Estimates, from a fitted model

# ML-estimated fusion temperature [K]
Ba0.62Sr0.38F2: 1600
Sb2CS2: 660
SeAl<sub>2</sub>: 1200
Ga<sub>6</sub>S (space group No. 53): 610
RbCaI3 (space group Cmcm): 850
YbScO3: 2600
Mo<sub>2</sub>KCl<sub>9</sub>O<sub>6</sub>: 390
BiCs<sub>3</sub>O<sub>3</sub>: 940
Na<sub>4</sub>SiTe<sub>2</sub>P<sub>2</sub>O<sub>15</sub>: 1200
FBr (space group No. 36): 250
Lu<sub>4</sub>B<sub>2</sub>O<sub>9</sub>: 2200
Ba2PdH2: 950
RbPrCdTe3: 1300
Rb3ZnCl5: 790
VRh5 (space group Cmmm): 1900
AsPbSe<sub>3</sub>: 810
LuGe<sub>2</sub>: 1400
Ge<sub>5</sub>Ru<sub>3</sub>Lu<sub>2</sub>: 1700
InCl3: 680
SbIO: 750
Pd<sub>2</sub>Br: 1000
Ba<sub>0.49</sub>Ca<sub>0.51</sub>F<sub>2</sub> (space group No. 225): 1500
I<sub>2</sub>H<sub>4</sub>N<sub>2</sub>Cl<sub>5</sub>: 310
K<sub>2</sub>SiAs<sub>2</sub>S<sub>6</sub>: 780
PrRb<sub>3</sub>I<sub>6</sub>: 880
Ag<sub>3</sub>GdTeSe<sub>2</sub>: 1300
Mo<sub>3</sub>Zn<sub>8</sub>: 1400
Al2GeTe (space group I-42d): 1300
CePd3Ge: 1400
CuLaSeS: 1600
CrNi<sub>3</sub>: 1600
Ga<sub>4</sub>Tm<sub>2</sub>O<sub>9</sub>: 2000